compound, space group, system, theory, remark, (0/-) acceptor level above the valence band [eV]
B4C, "R-3m, rhombohedral", aluminum at the carbon position, ML-HSE, further charges may be stable, 1.95
GeAsSe, "Pnna, orthorhombic", antimony at the selenium position, ML-HSE, further charges may be stable, 1.35
BaLa2PtO5, "P4/mbm, tetragonal", magnesium at the lanthanum position, ML-HSE, further charges may be stable, 0.38
Bi6SnO8(PO4)2, "C2, monoclinic", tin-on-bismuth antisite, ML-DD-RSH-CAM, further charges may be stable, 2.90
cubic Mg3N2, -, lithium at the magnesium position, ML-HSE, further charges may be stable, 0.66
La4Zr3O12, "P1, triclinic", vacant oxygen site, ML-r2SCAN with HSE06 band edges, further charges may be stable, 4.71
ZnBe3Se4, "P-43m, cubic", nitrogen at the selenium position, ML-HSE, further charges may be stable, 0.17
Y2Ag3BiS6, "C2/m, monoclinic", silver-on-bismuth antisite, ML-r2SCAN with HSE06 band edges, further charges may be stable, 0.07
Sn7GeSe16, "R-3m, rhombohedral", vacant selenium site, ML-DD-RSH-CAM, further charges may be stable, 1.19
SiO2, I-42d, Al on Si's site, ML-DD-RSH-CAM, further charges may be stable, 4.12
CaS, Fm-3m, P on S's site, ML-r2SCAN with HSE06 band edges, further charges may be stable, 1.43
BaAl4O7, "Pnma, orthorhombic", titanium at the oxygen position, ML-r2SCAN with HSE06 band edges, further charges may be stable, 4.85
Ge, "P63/mmc, hexagonal", indium on a lattice site, ML-HSE, further charges may be stable, 0.01
BiScS3, "P21/m, monoclinic", tin at the bismuth position, ML-r2SCAN+rVV10 with HSE06 band edges, further charges may be stable, 0.85
Mg3Se2S, Cc, F on S's site, ML-DD-RSH-CAM, further charges may be stable, 4.08
SiS2, "P21/c, monoclinic", phosphorus at the silicon position, ML-HSE, further charges may be stable, 2.63